# Machine-learning estimates for known or invented materials

With ML-r²SCAN, we obtain for a neutral germanium vacancy defect (Vac_{Ge}) in monoclinic Nb5ScMgSrGe (Cm, monoclinic) (Ge-rich) a formation energy of 3.50 eV.
Calculations on a neutral copper vacancy defect (Vac_{Cu}) in orthorhombic CuCa2O3 (Immm, orthorhombic) (Cu-rich) with ML-r²SCAN yield a formation energy of 1.77 eV.
Calculations on a neutral polonium vacancy defect (Vac_{Po}) in rhombohedral Nb6Sr7Po21 (R-3, rhombohedral) (Po-rich) with ML-r²SCAN yield a formation energy of 1.46 eV.
Calculations on a neutral Ti vacancy in Ti7Cr6 (C2/m) (Ti-rich) with ML-r²SCAN yield a formation energy of 2.20 eV.
Calculations on a neutral oxygen vacancy defect (Vac_{O}) in rhombohedral NiZnO2 (R-3m, rhombohedral) (O-rich) with ML-r2SCAN+U yield a formation energy of 4.52 eV.
With ML-r²SCAN, we obtain for a neutral hafnium vacancy defect (Vac_{Hf}) in monoclinic TaHf5N6 (C2/m, monoclinic) (Hf-rich) a formation energy of 1.10 eV.
With ML-r2SCAN+rVV10, we obtain for a neutral magnesium vacancy defect (Vac_{Mg}) in rhombohedral Mg15La2Na2 (R-3m, rhombohedral) (Mg-rich) a formation energy of 0.97 eV.
Calculations on a neutral oxygen vacancy defect (Vac_{O}) in trigonal MoTm2O6 (P321, trigonal) (O-rich) with ML-r²SCAN yield a formation energy of 4.45 eV.